Neural-network predictions for real and hypothetical materials.

Cs6Rb2HfSnO8 (P21)
functional: ML-HSE06
estimated band gap: 3.89 eV

(311) Rh₂Ba surface (No. 227)
functional: ML-r²SCAN+rVV10
surface energy: 1.14 J/m²